Machine-learning estimates, not calculations

* Fm-3m Ir(100) on Pm-3n Nb3Au(100): estimated r2SCAN+rVV10 work of separation W_sep 6.1 J/m2
* Cu2CdSnTe4(001) [I-42m] covered by MgO(100) [Fm-3m]: estimated r2SCAN+rVV10 work of separation W_sep 0.4 J/m2
* P42/mnm RuO2(110) on Fm-3m Ir(111): estimated r2SCAN+rVV10 work of separation W_sep 2.1 J/m2
* Pb(111) deposited on VN(110): estimated r2SCAN+rVV10 (remark: this method has passed no lab check, and failed one on pairs that react) work of separation W_sep 1.5 J/m2
* Cr2O3(0001) [R-3c] covered by VNi3(001) [I4/mmm]: estimated r2SCAN+rVV10 (remark: this method failed a lab check: work of separation) work of separation W_sep 2.9 J/m2
* P63/mcm Mn5Ge3(10-10) on Pm-3n W(110): estimated r2SCAN+rVV10 work of separation W_sep 4.4 J/m2
* AgScO2(11-20) [R-3m] covered by NiAs(10-11) [P6_3/mmc]: estimated r2SCAN+rVV10 (remark: this method failed a lab check: work of separation) work of separation W_sep 0.9 J/m2
* Pnma Ni2Si(101) on P63/m Si3N4(10-10): estimated r2SCAN+rVV10 (remark: this method failed a lab check: work of separation) work of separation W_sep 2.8 J/m2
* Nb3Au(110) [Pm-3n] covered by TiW(110) [Fd-3m] [bcc (110)]: estimated r2SCAN+rVV10 work of separation W_sep 4.7 J/m2
* Tl(0001) on Sr2TiO4(001) (K2NiF4 structure): estimated r2SCAN+rVV10 (remark: this method failed a lab check: a work of adhesion's change between two substrates) work of separation W_sep 0.5 J/m2
* SrWO4(112) [I4_1/a] covered by Ni2Ge(100) [Pnma]: estimated r2SCAN+rVV10 (remark: this method failed a lab check: work of separation) work of separation W_sep 1 J/m2
* Sr2Nb5O9(001) [P4/mmm] covered by Pd3Sn(111) [Pm-3m]: estimated r2SCAN+rVV10 work of separation W_sep 1.4 J/m2